melt-quenched amorphous B24.3Hf13.1O62.6 by ML-r2SCAN with HSE06's shift (remark: a learned potential made the glass; this method failed a lab check) -> estimated Tauc bandgap E_g 6.20 eV
melt-quenched amorphous titanium-antimony-tellurium (23 at.% Ti, 29 at.% Sb and 48 at.% Te) by ML-r2SCAN with HSE06's shift (remark: a learned potential made the glass; this method failed a lab check) -> estimated Tauc bandgap E_g 0.99 eV